Compound	Space group	Case	Method	Ionization energy [eV]
K4P2S6	P21/c	(11-3)-oriented surface, from the bulk band edges	ML-DFT-HSE06	5.40
La2FeGeO6	P-1	(100)-oriented surface, from the bulk band edges	ML-DFT-HSE06	4.65
Sn2V2O7	C2/m	(11-1)-oriented surface, from the bulk band edges	ML-DFT-HSE06	6.56
Pb2MgMoO6	P21/c	(20-1)-oriented surface, from the bulk band edges	ML-r2SCAN+U	5.90
Ba3AsF3	P21/m	(100)-oriented surface, from the bulk band edges	ML-DFT-r2SCAN	2.54
CaLaSb2NO6	Imm2	(010)-oriented surface, from the bulk band edges	ML-DFT-r2SCAN	5.77
MnBi2S4	Pnma	(001)-oriented surface, from the bulk band edges	ML-DFT-HSE06	6.04
K15Bi17O32	C2	(100) surface, from the bulk band edges	ML-DFT-HSE06	4.11
SrMgAsI	P1	(11-1)-oriented surface, from the bulk band edges	ML-DFT-HSE06	4.74
SrTiTe(PO4)2	P-1	(01-1) surface, from the bulk band edges	ML-r2SCAN+U	6.95
dolomite-type SrMg(CO3)2	-	(10-10)-oriented surface, from the bulk band edges	ML-DFT-r2SCAN	7.42
V3P6O20	C2221	(130) surface, from the bulk band edges	ML-DFT-HSE06	7.93